1. Ra₃Si₆O₉N₄ (space group R3, rhombohedral), temp. 300 K: ML-DFT (r2SCAN) isotopically pure lattice thermal conductivity 2.48 W/(m·K)
2. TlBiO3 (space group P-1): ML-r²SCAN+rVV10 r2SCAN-BTE orientationally averaged lattice thermal conductivity at 300 K in the isotopically pure limit 1.50 W/(m·K)
3. Ca₅Sb₈ (space group C2/m, monoclinic): ML-DFT (r2SCAN) r2SCAN-BTE orientationally averaged lattice thermal conductivity at 300 K in the isotopically pure limit 1.46 W/(m·K)
4. CaZn₂TeO₆ (space group P1, triclinic), temp. 300 K: ML-DFT (r2SCAN) isotopically pure lattice thermal conductivity 2.46 W/(m·K)
5. MgBeSe2 (space group I-42d): ML-DFT (r2SCAN) r2SCAN-BTE orientationally averaged lattice thermal conductivity at 300 K in the isotopically pure limit 21.6 W/(m·K)
6. CdAl₂SnP₄ (space group I4̄2m, tetragonal), temp. 300 K: ML-r²SCAN+rVV10 isotopically pure lattice thermal conductivity 22.6 W/(m·K)
7. NaPaO3 (space group R-3): ML-DFT (r2SCAN) r2SCAN-BTE orientationally averaged lattice thermal conductivity at 300 K in the isotopically pure limit 3.9 W/(m·K)
8. Sc2TePo2 (space group R3m), at 300 K: ML-r²SCAN+rVV10 isotopically pure lattice thermal conductivity 3.8 W/(m·K)
9. Sr₅Fe₈MoO₂₀ (space group Cm, monoclinic), temp. 300 K: ML-DFT (r2SCAN) isotopically pure lattice thermal conductivity 1.54 W/(m·K)
10. zinc metastannate (space group R3c, rhombohedral), temp. 300 K: ML-DFT (r2SCAN) isotopically pure lattice thermal conductivity 8.3 W/(m·K)
11. YPtAsO₆ (space group P312, trigonal), temperature: 300: ML-DFT (r2SCAN) r2SCAN-BTE orientationally averaged lattice thermal conductivity at 300 K in the isotopically pure limit 16.3 W/(m·K)
12. GeSi₂As (space group P3̄m1, trigonal), temp. 300 K: ML-DFT (r2SCAN) isotopically pure lattice thermal conductivity 42 W/(m·K)
13. K7NaSi4S12 (space group Pmn21): ML-DFT (r2SCAN) r2SCAN-BTE orientationally averaged lattice thermal conductivity at 300 K in the isotopically pure limit 0.41 W/(m·K)
14. LiSbTe2 (space group R-3m), at 300 K: ML-DFT (r2SCAN) isotopically pure lattice thermal conductivity 0.97 W/(m·K)
15. YIn2Bi3Te9 (space group P21/c): ML-r²SCAN+rVV10 r2SCAN-BTE orientationally averaged lattice thermal conductivity at 300 K in the isotopically pure limit 0.59 W/(m·K)
16. Hf₂TiV₃N₃O₂₁ (space group P2₁, monoclinic), temp. 300 K: ML-DFT (r2SCAN) isotopically pure lattice thermal conductivity 0.83 W/(m·K)
17. ZrGeTeS₃ (space group Cmc2₁, orthorhombic), temp. 300 K: ML-r²SCAN+rVV10 isotopically pure lattice thermal conductivity 7.5 W/(m·K)
18. Zn5Fe5GaGeS16 (space group P1), at 300 K: ML-r²SCAN+rVV10 isotopically pure lattice thermal conductivity 7.4 W/(m·K)
19. ordered MgTe₀.₈₇₅S₀.₁₂₅ (space group P1, triclinic), temperature: 300: ML-r²SCAN+rVV10 r2SCAN-BTE orientationally averaged lattice thermal conductivity at 300 K in the isotopically pure limit 6.8 W/(m·K)
20. Ga₂Ge₂S₇ (space group Imm2, orthorhombic): ML-r²SCAN+rVV10 r2SCAN-BTE orientationally averaged lattice thermal conductivity at 300 K in the isotopically pure limit 6.3 W/(m·K)
21. Cu₂SnSeS₂ (space group Cmc2₁, orthorhombic): ML-r²SCAN+rVV10 r2SCAN-BTE orientationally averaged lattice thermal conductivity at 300 K in the isotopically pure limit 5.8 W/(m·K)
22. Ca3VN3 (space group Cmcm), at 300 K: ML-DFT (r2SCAN) isotopically pure lattice thermal conductivity 8.0 W/(m·K)
23. ilmenite cobalt(II) titanate, temp. 300 K: ML-r²SCAN+U isotopically pure lattice thermal conductivity 9.8 W/(m·K)
24. pyrochlore neodymium hafnate, temp. 300 K: ML-DFT (r2SCAN) isotopically pure lattice thermal conductivity 1.97 W/(m·K)